| Compound | Symmetry | System | Method | Remark | Result |
|---|---|---|---|---|---|
| platinum oxide (PtO2) | Pnnm, No. 58 | Ir_Pt | ML-HSE06 | further charges may be stable | trap level Et − Ev (0/-) 1.28 eV |
| Ge3As4 | P-43m, No. 215 | S_As, in the growth regime where the defect forms most readily | ML-r2SCAN with HSE06 band edges | further charges may be stable | E_form (EF at midgap) 1.03 eV |
| amorphous Al57Ga22La21 oxide | - | - | an ML model of a learned potential | - | dens. 4.08 g/cc |
| lithium copper fluoride (LiCuF6) | R-3, No. 148 | - | ML-r2SCAN | - | valence-band hole effective mass 6.1 m_e |
| amorphous Sb51Ge15S34 | - | - | ML-r2SCAN+rVV10 | a learned potential made the glass | dens. 4.87 g/cc |
| zirconium molybdenum oxide (ZrMoO4) | I41md, No. 109 | neutral Va_O, in the oxygen-rich limit | ML-r2SCAN | - | defect formation energy 5.57 eV |
| Si1−xGex (x = 0.5)–ZnTe heterointerface, strained to ZnS (001) | - | - | ML-HSE06 + SOC | this method failed a lab check | valence band offset (first layer relative to the second layer) -0.12 eV |
| Sc | P63/mmc, No. 194 | dilute V solute | ML-r2SCAN+rVV10 | - | solution energy relative to the elemental solute 0.73 eV |
| In8Ag2Sb7Te3 | P1, No. 1 | - | ML-r2SCAN | - | estimated VBM–CBM gap 0.00 eV |
| Cu2SiSeS2 | Imm2, No. 44 | Ge_Si, in the growth regime where the defect forms most readily | ML-r2SCAN with HSE06 band edges | further charges may be stable | E_form (EF at midgap) 0.28 eV |
| lithium cerium molybdenum oxide (LiCeMo2O8) | I-4, No. 82 | - | ML-HSE06 | - | estimated VBM–CBM gap 2.67 eV |
| CrAc3Li3Te2O15 | P212121, No. 19 | - | ML-r2SCAN+rVV10, averaged at 300 K | - | average hole effective mass 13.4 m_e |